ML-r²SCAN+U gives Ba7Ni3Ru2W2O21 (space group Cmm2) (remark: without LO-TO splitting) a maximum zone-center phonon frequency (no LO-TO splitting) of 825 1/cm.
ML-r2SCAN gives wurtz-stannite Cu2HgSiS4 a total (electronic + ionic) dielectric constant of 12.
ML-r2SCAN gives a dilute Te dopant in cubic Pd (space group Fm-3m) a solution energy relative to the elemental solute of -0.8 eV.
ML-HSE06+SOC gives the Ga0.75In0.25As/AlP0.1875As0.8125 heterojunction (substrate: GaAs(110)) (remark: this method failed a lab check) a barrier height for holes going from In0.25Ga0.75As to AlAs0.8125P0.1875 of 0.8 eV.
ML-r2SCAN gives NdNiSb2 (space group P4/nmm) an elastic shear modulus of 35 GPa.
ML-r2SCAN gives the (112) surface of In4Ti (space group Imma) a surface formation energy of 0.7 J m⁻².
ML-r2SCAN predicts that hexagonal Ba4Sc3NiSn7Pt4 (space group P-62m) has an electrical resistivity at 300 K of 45 micro-ohm cm.
ML-r2SCAN predicts that SiO2/HfO2 (amorphous, oxide dipole layer with C/Tm = 50/50) (remark: a learned potential made the glass; this method failed a lab check; the HfO2 is largely crystalline) has a change in threshold voltage of -0.33 V.
ML-r²SCAN with HSE06 band edges gives the point defect Tm_Zn in tetragonal ZnGa2GeN4 (space group I-42m) (remark: further charges may be stable; 4f levels left out) a (+1/0) thermodynamic transition level above the valence band edge of 3.0 eV.
ML-r2SCAN gives cubic Zn2RuF6 (space group Fm-3m) an ε∞ of 3.0.
ML-r²SCAN+rVV10 gives monoclinic Na2Li2CdHgSe4 (space group C2/m) a predicted band gap Eg of 1.6 eV.
ML-r2SCAN gives tetragonal Zr4MnCu (space group P4/mcc) an incompressibility of 97 GPa.